Predictions of a model fitted to DFT for known or invented materials (not first-principles results)

When a film of BiAlO3 (11-20) [R3c] on InSb (110) [F-43m] is calculated with ML-r²SCAN+rVV10 with HSE06 band edges, the valence-band offset (film minus the substrate) is -2.78 eV.